Output of a DFT surrogate for materials that may not exist.

ML-r²SCAN+rVV10 predicts that triclinic C3H10Au10O2 (space group #2) has a predicted bandgap energy of 0.00 eV.
ML-DFT (r2SCAN) gives orthorhombic ScRuNOF6 (space group #46) a predicted bandgap energy of 2.10 eV.
ML-DFT (r2SCAN) gives LiIn8Ag7S16 (space group P-3) a predicted bandgap energy of 0.74 eV.
ML-r²SCAN+rVV10 gives monoclinic Si3Sb6S10O5 (space group #6) a predicted bandgap energy of 1.86 eV.